None of the values below was calculated or measured; each is a machine-learned estimate of what the named method would yield. Some random noise has been added.

The ML-estimated DFT (r2SCAN) value of the segregation energy (dopant energy at the best interface site minus that inside the semiconductor) for substitutional C located at the SiGe$_3$ (001)/amorphous Al$_{0.7}$Ca$_{0.3}$O$_{1.35}$ boundary (remark: an idealized interface; a learned potential made the glass) is -1.0 eV.
The ML-estimated DFT (r2SCAN) result for the segregation energy of Na at an interstitial site in the interfacial region of Rh$_2$Si/SiGe (001) (remark: an idealized interface) is -2.0 eV.
In this work, the interface segregation energy for the Lu$_3$Si$_5$ (AlB2 type with ordered vacancies)/Si (111) interface with one Ag atom in an interstitial position (remark: an idealized interface) at the ML-estimated DFT (r2SCAN) level is about -2.4 eV.
What does ML-estimated DFT (r2SCAN) give for the segregation energy per atom (most stable interface position minus a position inside the semiconductor) of the ScSi (CrB type)/Ge (110) interface with the Li interstitial (remark: an idealized interface)? -0.99 eV.
This section concerns an extra Au atom between lattice sites at the interface that Si (110) forms with Y (remark: an idealized interface), whose segregation energy (dopant energy at the best interface site minus that inside the semiconductor) in ML-estimated DFT (r2SCAN) is -3.52 eV.
We report the ML-estimated DFT (r2SCAN) best-site segregation energy for the Ni$_2$Si (Co2Si type)/Ge (110) heterointerface hosting the Pd_i defect (remark: an idealized interface) as -1.6 eV.
Note that the ML-estimated DFT (r2SCAN) best-site segregation energy (interface minus semiconductor interior) for the Sn_Ge substitutional defect at the interface of Ge (001) with an overlayer of MoSi$_2$ (MoSi2 type) (remark: an idealized interface) is about -0.18 eV.
For reference, the ML-estimated DFT (r2SCAN) dopant segregation energy for the LaGe/Si (001) heterointerface hosting one Fe atom in an interstitial position (remark: an idealized interface) is about -1.80 eV.
